According to ML-HSE06 hybrid DFT, a fluorine dopant on an oxygen site in PdSeO4 (space group C2/c, #15) (remark: further charges may be stable) has a transition level above valence band (0/-1) of 1.28 eV.

At the ML-r2SCAN meta-GGA level, cesium copper fluoride (CsCu2F7) (space group C2/c, #15) (at 300 K) shows an isotopically pure lattice thermal conductivity of 1.13 W/(m K).

At the ML-r2SCAN meta-GGA level, calcium gallium germanide (Ca5Ga6Ge4) (space group P-3, #147) shows an estimated band gap of 0.00 eV.

According to ML-r²SCAN+rVV10 with HSE06 band edges, interstitial tellurium in Sb2Te3 (space group R-3m, #166) (in the growth that favours it most) (remark: further charges may be stable) has a formation energy with Fermi level in mid gap of 1.95 eV.

At the ML-r²SCAN with HSE06 band edges level, the hydrogen interstitial in lanthanum niobium oxide (LaNbO4) (space group I41/a, #88) (in the growth that favours it most) (remark: further charges may be stable) shows a formation energy with Fermi level in mid gap of 0.93 eV.

According to ML-HSE06 hybrid DFT, interstitial gallium in ordered Ga0.75Al0.25N (space group Cm, #8) (remark: further charges may be stable) has a transition level above valence band (+1/0) of 3.66 eV.

According to ML-HSE06 hybrid DFT, a bromine dopant on a selenium site in ordered Cd0.75Zn0.25Se (space group P-43m, #215) (remark: further charges may be stable) has a transition level above valence band (+1/0) of 1.69 eV.

According to ML-r²SCAN with HSE06 band edges, a zinc dopant on an oxygen site in ordered Cs0.5Rb0.5AuO (space group Amm2, #38) (remark: further charges may be stable) has a transition level above valence band (0/-1) of 2.01 eV.

According to ML-r2SCAN meta-GGA, Hf2InSi2Pt8 (space group P6mm, #183) has an energy of formation of -0.90 eV/atom.

At the ML-r2SCAN meta-GGA level, yttrium platinum germanide (Y5Pt2Ge5) (space group C2/m, #12) shows a bulk modulus of 94 GPa.

According to ML-r2SCAN meta-GGA, the (001) surface plane of aluminum chloride (AlCl3) (space group Fddd, #70) has an ionization energy of 8.34 eV.

According to ML-r²SCAN+rVV10, amorphous Zn40Se39B21 oxynitride with 17% N (remark: a learned potential made the glass) has a density of 4.38 g/cm³.

At the ML-r2SCAN meta-GGA level, tin platinum oxide (Sn4PtO6) (space group R-3c, #167) shows a mean linear thermal expansion at 300 K of 10.0 ppm/K.

At the ML-r²SCAN with HSE06 band edges level, an aluminum dopant on a magnesium site in magnesium sulfide (MgS) (space group F-43m, #216) (remark: further charges may be stable) shows a transition level above valence band (0/-1) of 4.32 eV.

At the ML-r2SCAN meta-GGA level, rubidium technetium oxide (Rb2Tc4O9) (space group C2/c, #15) shows an estimated band gap of 1.13 eV.

According to ML-r²SCAN+rVV10, melt-quenched amorphous Si0.88Ge0.06Ca0.06Ox (remark: a learned potential made the glass) has a formation energy of -2.91 eV/atom.